Estimated by a model fitted to DFT

| formula | space group | case | theory | remark | result |
|---|---|---|---|---|---|
| zinc-blende SiC | - | Cl in place of one C atom beside a Cd_C substitution | ML-estimated HSE06 | - | energy gain upon Cd_C(-2) + Cl_C(+2) → Cd_C–Cl_C(0) 1.87 eV |
| bixbyite Sc2O3 | - | Y_Sc substitution beside Ga on the O site | estimated HSE06 | shallow levels aren't counted | thermodynamic +3/+1 level above the valence band 2.8 eV |
| low quartz (SiO2) | - | interstitial Fe atom with one F atom in an interstitial position as its nearest neighbour | ML-HSE06 | shallow levels aren't counted | 0/-1 ionization level above the VBM 5.52 eV |
| HfO2 | Pca21 | Si on the O site next to a Cu atom at an interstitial site | ML-HSE06 | - | energy released by the reaction Si_O(+2) + Cu_i(+1) → Si_O–Cu_i(+3) 0.62 eV |
| hexagonal GaN | - | missing gallium atom next to an extra, interstitial chlorine atom | ML-estimated HSE06 | - | binding energy evaluated at the valence band's top 2.33 eV |
| α-Al2O3 | - | nearest-neighbour configuration of Li occupying one Al site and Se on the O sublattice | estimated HSE06 | - | binding energy (positive if they attract) (Fermi level at the valence band's top) 4.15 eV |
| bulk 2H-WSe2 | - | Hf on W's site next to P on Se's site | ML-estimated HSE06 | - | pair binding energy for a Fermi level at mid-gap -0.58 eV |
| germanium | - | nearest-neighbour pair of Bi on the Ge sublattice and the Fe_i defect | surrogate HSE06 | - | energy lowering upon pairing, Bi_Ge(+1) + Fe_i(+1) → Bi_Ge–Fe_i(+2) -0.25 eV |
| sphalerite-type CdTe | - | Cl_Te substitutional defect next to Mo occupying one Cd site | surrogate HSE06 | - | binding energy (positive if they attract) (Cl_Te(+1) + Mo_Cd(0) → Cl_Te–Mo_Cd(+1)) 0.33 eV |
| 2H-AlN | - | nearest-neighbor pair of a Zn_Al substitution and Cd on the Al site | ML-HSE06 | - | binding energy (Fermi level at mid-gap) -0.56 eV |
| litharge-type SnO | - | nearest-neighbor pair of Zr at a Sn site and substitutional Br on the O sublattice | surrogate HSE06 | - | complex binding energy with E_F at the valence band's top 0.04 eV |
| Y3Al5O12 | Ia-3d | +1 state of the In interstitial, garnet | ML-r2SCAN | - | migration barrier 0.82 eV |